Output of a DFT surrogate for materials that may not exist (not simulated directly):

* Pm-3m CsPbBr3(100) on P4/nmm SrHCl(001): ML-r2SCAN+rVV10 with HSE06 band edges band offset VBM(film) − VBM(substrate) 1.66 eV